Estimates from a network trained on simulations for possibly hypothetical materials (not simulated directly):

We ran ML-r2SCAN+rVV10 on monoclinic Rb2SnTe4 (space group C2/m) and found that its formation energy is -0.70 eV/atom. We ran ML-hybrid DFT (HSE06) on rhombohedral ordered Ge0.5Sn0.5N (space group R-3m) (remark: without LO-TO splitting) and found that its highest zone-center phonon frequency is 535 cm-1. When trigonal Ba3CaNb2N6 (space group P-3m1) is calculated with ML-hybrid DFT (HSE06), the predicted band gap is 2.33 eV. When (Ta2O5)0.418(SiO2)0.355(HfO2)0.227 glass is calculated with ML-r2SCAN with HSE06's shift (remark: a learned potential made the glass; this method failed a lab check), the predicted Tauc gap is 4.91 eV. We ran ML-hybrid DFT (HSE06) on tetragonal ordered CdSe0.2S0.8 (space group I-4m2) and found that its electronic permittivity is 5.33. We ran ML-DFT (r2SCAN) on the a-SiO2/a-HfO2 interface with Ba–Ca oxide interlayer (cation ratio 75:25) (remark: a learned potential made the glass; this method failed a lab check; the HfO2 is largely crystalline) and found that its threshold shift is -1.278 V. When orthorhombic LuScO3 (space group Pnma) is calculated with ML-r2SCANh, the electronic permittivity is 4.15. When Ga2SiSe4 (space group Pc) is calculated with ML-r2SCAN+rVV10, the mean electron effective mass is 0.46 m_e.